Surrogate-model predictions for possibly hypothetical materials (not first-principles results)

ZnBa2O3 (space group Pnma), antisite barium on the zinc sublattice by ML-DD-RSH-CAM (remark: further charges may be stable) => transition level above valence band (+1/0) 1.40 eV
MgThAs2 (space group I-42d), As vacancy by ML-r²SCAN with HSE06 band edges (remark: further charges may be stable) => transition level above valence band (+1/0) 1.13 eV
V2BaTeO8 (space group P21/c), hydrogen interstitial defect by ML-r²SCAN with HSE06 band edges (remark: further charges may be stable) => transition level above valence band (+1/0) 1.95 eV
Ag2BeSiO4 (space group Pc), interstitial O by ML-r²SCAN with HSE06 band edges (remark: further charges may be stable) => transition level above valence band (+1/0) 0.78 eV
CdMgSe2 (space group P-4m2), magnesium-site aluminum by ML-r²SCAN+rVV10 with HSE06 band edges (remark: further charges may be stable) => transition level above valence band (+1/0) 2.47 eV
lithium orthoniobate (space group I-43m), niobium-site tungsten by ML-hybrid DFT (HSE06) (remark: further charges may be stable) => transition level above valence band (+1/0) 4.40 eV
Ge7Si25 (space group P1), germanium-site vanadium by ML-hybrid DFT (HSE06) (remark: further charges may be stable) => transition level above valence band (+1/0) 0.01 eV
Cd3SiAs2S2 (space group P-4m2), antisite silicon on the sulfur sublattice by ML-hybrid DFT (HSE06) (remark: further charges may be stable) => transition level above valence band (+1/0) 0.35 eV
TaGa16Bi7S32 (space group I4), antisite sulfur on the bismuth sublattice by ML-hybrid DFT (HSE06) (remark: further charges may be stable) => transition level above valence band (+1/0) 0.48 eV
GaBiO3 (space group R-3c), antisite gallium on the bismuth sublattice by ML-r²SCAN with HSE06 band edges (remark: further charges may be stable) => transition level above valence band (+1/0) 0.72 eV
Ra3Mo2O9 (space group R-3c), interstitial O by ML-r²SCAN with HSE06 band edges (remark: further charges may be stable) => transition level above valence band (+1/0) 1.24 eV
Sr2BaO3 (space group P-3m1), strontium-site holmium by ML-r²SCAN with HSE06 band edges (remark: further charges may be stable; 4f levels left out) => transition level above valence band (+1/0) 4.12 eV